These notes report only estimates from a machine-learned model of what the named methods would give, not calculations or measurements. Some random noise has been added.

For a system consisting of Na(110) on SrF2(111) (fluorite structure) with 1 ML of O where the two meet (remark: this method failed a lab check: a work of adhesion's change between two substrates), the estimated r2SCAN+rVV10 relaxed work of separation is about 0.6 J/m².
Question: For CoSi on SiGe(001) with one Se atom in place of a host Si atom at the interface (remark: an idealized interface), what is the interface segregation energy (lowest-energy interface site minus semiconductor bulk site) in estimated r2SCAN? Answer: about -1.8 eV.
The neutral-state binding energy obtained with estimated HSE06 for interstitial Mn with substitutional Ba as its nearest neighbour in Ge (Fd-3m) is 2.5 eV.
Estimated r2SCAN puts the segregation energy (best interface site versus semiconductor bulk, negative values favour pile-up) for one Mn atom in an interstitial position at the Si(001) face beneath a layer of TiIr3 (remark: an idealized interface) at about -2.5 eV.
The estimated r2SCAN+rVV10 value of the relaxed separation energy per unit area for the Au(001)-on-rutile-type SnO2(100) interface carrying 5.5 atoms/nm² of F (remark: this method failed a lab check: a work of adhesion's change between two substrates) is 2.0 J/m2.
Checked the estimated r2SCAN+rVV10 relaxed separation energy per unit area for the CuAu(101)/calcium hexaboride-type YB6(111) interface after the addition of B impurities at 7.8e14 cm⁻² (remark: this method has passed no lab check, and failed one on pairs that react) and got 2.2 J/m².
At the estimated HSE06 level, the neutral-pair binding energy for one Ta atom in place of a host Si atom paired with the S_N substitutional defect at nearest-neighbour distance in Si3N4 is about 1.7 eV.
Using estimated HSE06, we find that the association energy (energy released on pairing, with all species neutral) for an extra Ti atom between lattice sites adjacent to a single O atom replacing Si in Si is about 2.4 eV.
When the Rh(111)-on-rutile-type IrO2(101) interface carrying S impurities at 1.3e15 cm⁻² (remark: not checked against measurements) is treated with estimated r2SCAN, the interfacial work of separation (both surfaces relaxed, impurity retained by the one that binds it more strongly) is 0.6 J/m2.
For a system consisting of a dopant-vacancy complex of composition N3ZnV in Si (Fd-3m), the estimated HSE06 vacancy-dopant cluster binding energy (amount by which the neutral cluster lies below all its isolated neutral parts) is about 9.17 eV.
The table lists the estimated HSE06 defect-pair binding energy (all species neutral, positive for attraction) for Cu substituting for Ge and the Al_Si substitutional defect side by side in SiGe, ordered as zinc blende (the real alloy is random) as about 0.60 eV.
The estimated HSE06 value of the neutral binding energy (referenced to the two isolated neutral defects, positive if pairing is favoured) for the V_O defect directly beside a single Ga atom replacing Ge in rutile GeO2 is 2.6 eV.
The estimated HSE06 number for the attachment energy (one extra neutral interstitial joining a neutral cluster, positive if bound) of Zr at an interstitial site trapped by a monovacancy with four Bi substituted in its first shell in Ge (Fd-3m) is about 0.6 eV.
Entry for interstitial W attached to a single SnV defect in Si (remark: all defects neutral): estimated HSE06 interstitial-to-cluster binding energy = 2.67 eV.
The defect-defect binding energy for the nearest-neighbour configuration of an interstitial Pd atom and Ti occupying one Zn site in ZnSe (F-43m) (remark: all defects neutral), according to estimated HSE06, is 1.6 eV.
